Machine-learning estimates for known or invented materials.

NiAl(110) on top of wurtzite-structured ZnO(11−20) by ML-r2SCAN+rVV10 (remark: this method failed a lab check) → W_sep 1.6 J/m²
Pt3Sn(111) on Ta-ended Ta2N(10−11) (ε-Fe2N structure) by ML-r2SCAN+rVV10 (remark: this method failed a lab check) → W_sep 4.8 J/m²
Ce(001) on top of C49-structured HfSi2(111) by ML-r2SCAN+rVV10 (remark: this method failed a lab check) → W_sep 2.8 J/m²
CuZn(110) on top of niobium monoxide-structured NbO(110) by ML-r2SCAN+rVV10 (remark: this method failed a lab check) → W_sep 2.6 J/m²